Rough figures, taken from calculations and perturbed at random.

With the approximate HSE06 functional, the relative energy (Si site in bulk-like Si0.5Ge0.5 vs. main interface site) for Mg in place of Ge or Si at the interface of Si0.5Ge0.5 on Si(111) (1.95×10¹⁴ per cm²) (remark: the alloy is an ordered stand-in) works out to about -0.05 eV.
The approximate HSE06 + SOC functional places the band offset VBM(AlAs0.875P0.125) − VBM(AlAs0.375P0.625) for the AlAsP (12.5% P)–AlAsP (62.5% P) heterointerface, strained to GaAs (110) at about 0.3 eV.
The approximate HSE06 metastable charge-state transition level (0/−) referenced to the VBM for the (In_Ga + O_i) complex in monoclinic gallium sesquioxide is about 3.35 eV.
The short answer is that the approximate r2SCAN+rVV10 with HSE06 band edges band offset VBM(In2Se3-up) − VBM(ZrSSe) for the 2D heterostructure ZrSSe/In2Se3-up (remark: this method failed a lab check: barrier for holes) is -0.49 eV.
